Surrogate-model predictions

We ran ML-estimated r2SCAN+rVV10 on SrPd<sub>5</sub>(11-21) (P6/mmm) grown on HfMo<sub>2</sub>(111) (Fd-3m) and found that its work of separation is 4.53 J/m2. When Pm-3m NiAl(110) on R-3m NaYS2(10-14) is calculated with ML-estimated r2SCAN+rVV10 (remark: this method failed a lab check: work of separation), the work of separation is 0.76 J/m2. When GaS(0001) (P6<sub>3</sub>/mmc) grown on KCl(110) (Fm-3m) is calculated with ML-estimated r2SCAN+rVV10, the work of separation is 0.21 J/m2. When NbB<sub>2</sub>(11-20) (P6/mmm) grown on CsN<sub>3</sub>(100) (I4/mcm) is calculated with ML-estimated r2SCAN+rVV10 (remark: this method failed a lab check: work of separation), the work of separation is 0.84 J/m2.